Machine-learning estimates, not calculations

1. hexagonal Nb3Se4(10-10)/tetragonal AgAlS2(101) interface: surrogate r²SCAN+rVV10 (remark: this method failed a lab check: work of separation) work of separation 0.92 J/m²
2. hexagonal HfB2(0001)/tetragonal VNi3(112) interface: surrogate r²SCAN+rVV10 work of separation 5.33 J/m²
3. Pt(001)/shcherbinaite-type V2O5(001) interface: surrogate r²SCAN+rVV10 (remark: this method failed a lab check: a work of adhesion's change between two substrates) work of separation 0.81 J/m²
4. P63/mmc PtSb(10-11) on Fm-3m NbN(100): surrogate r²SCAN+rVV10 work of separation 1.73 J/m²